Neural-network predictions for known or invented materials (not first-principles results).

GaCd₂AgTe₄ (P-4m2, No. 115), substitutional In on the Cd site (InCd) | ML-DFT-HSE06 (remark: further charges may be stable) | ε(+1/0) − Ev: 1.11 eV
P-3m1 Ta2C(10-10) on P63mc BeO(11-20) | ML-r²SCAN+rVV10 (remark: this method failed a lab check) | work per unit area to separate the interface into two free surfaces: 1.60 J/m2